Estimates, from a fitted model

For each compound: ML-estimated formation enthalpy [eV/atom]; ML-estimated H_V [gigapascals]; ML-estimated volume per atom [Å³/atom]
lutetium monoxide = -3.09 11.4 13.05
Cs6Cu = 0.02 0.249 88.4
NaPS2O5 (P21/c) = -1.78 2.66 15.12
Tm2Pt2O7 = -2.25 12.3 11.67
CeGd4Ni = -0.21 1.41 29.3
rubidium hexatitanate = -3.16 7.2 13.01
Ga3S3Sb (C2/m) = -0.73 3.56 23.2
TaPd4 = -0.37 4.24 14.90
Eu13In14 = -0.58 1.04 31.2
ZrAu = -0.59 2.97 19.63
EuRu2 = -0.13 3.19 18.38
BaF11Fe3 = -2.90 2.84 13.58
ZrBr2.81Cl0.06 = -1.63 1.49 30.9
CdEr2Ge3Mg2 = -0.59 4.08 21.2
F2O2 = -0.08 0.64 14.72
AuGe3 = 0.04 3.19 19.60